Surrogate-model predictions

Compound  Symmetry  Case  Method  Remark  Result
3C-SiC  F-43m  1NN complex of Zn on the C sublattice with a single Ag atom replacing C  surrogate HSE06  -  binding energy (positive if they attract) (Ag_C(+1) + Zn_C(+1) → Ag_C–Zn_C(+2)) 1.34 eV
monoclinic HfO2  -  substitutional Nb on the Hf site in the first coordination shell of one Nb atom in place of a host Hf atom  ML-HSE06  shallow levels aren't counted  -1/-2 level, VBM-referenced 4.8 eV
monoclinic Ga2O3  -  nearest-neighbour pair of the Te-on-O substitution and Ti occupying one Ga site  ML-predicted HSE06  -  pair binding energy (Te_O(+2) + Ti_Ga(+1) → Te_O–Ti_Ga(+3)) -0.57 eV
alpha-Al2O3  -  nearest-neighbor pair of a Co interstitial and Ba in place of one Al atom  ML-HSE06  shallow levels aren't counted  +1/0 thermodynamic level (from VBM) 3.89 eV